# Estimates from a network trained on simulations

When alpha-BaO8P2Sn is calculated with ML-r2SCAN+rVV10, the E_f is -2.66 eV per atom.
When TlIn3Ir2O10 [C2/m] is calculated with ML-r2SCAN+rVV10, the E_f is -1.32 eV per atom.
When CoS6V3 [P6_322] is calculated with ML-r2SCAN meta-GGA, the E_f is -1.00 eV per atom.
When CuZn4O5 [C2/m] is calculated with ML-HSE06 hybrid DFT, the E_f is -1.30 eV per atom.
When CeCo4PtRuSr [R3] is calculated with ML-r2SCAN meta-GGA, the E_f is -0.11 eV per atom.
We ran ML-r2SCAN meta-GGA on Al5BCu3Ga5O18 [Ibam] and found that its E_f is -2.32 eV per atom.
When AgIrLaSi2 [I-4m2] is calculated with ML-r2SCAN meta-GGA, the E_f is -0.68 eV per atom.
We ran ML-r2SCAN meta-GGA on VAg4 [Pnma] and found that its E_f is 0.11 eV per atom.
When Ga3Ir3Mo8U3W3 [P-62m] is calculated with ML-r2SCAN meta-GGA, the E_f is -0.19 eV per atom.
We ran ML-r2SCAN meta-GGA on Al2CCuNa [P4/nmm] and found that its E_f is -0.01 eV per atom.
When Ge3Mg2Pu2Ru [P-1] is calculated with ML-r2SCAN meta-GGA, the E_f is -0.55 eV per atom.
We ran ML-r2SCAN meta-GGA on ScV2B6 [P6/mmm] and found that its E_f is -0.84 eV per atom.
When NbO7Sm3 [C222_1] is calculated with ML-r2SCAN meta-GGA, the E_f is -3.59 eV per atom.
We ran ML-r2SCAN meta-GGA on AuCaGe8LaSr [P2_1] and found that its E_f is -0.48 eV per atom.
We ran ML-r2SCAN+U on B2FeO6Ti [P2/c] and found that its E_f is -2.63 eV per atom.
When KMgO4Ta [I4mm] is calculated with ML-r2SCAN meta-GGA, the E_f is -2.85 eV per atom.